ML-HSE06 hybrid DFT predicts that BiMg₃Sb₅ (space group R3m) has a predicted E_gap of 0.00 eV.